Estimates, from a fitted model

For each compound: ML-estimated heat of formation [eV/atom]; ML-estimated Debye temperature [K]
Cs3SbBr6: -1.50, 110
Zr2Hg: -0.24, 260
Cu0.01La0.02Bi1.98S3: -0.33, 190
CuCsS2: -0.74, 170
CsNaTe: -1.19, 140
Be3Fe2Au5F27: -1.94, 210
MoK3NO3 (Pmn2_1, no. 31): -1.71, 250
Sr5Ba2F14: -4.21, 340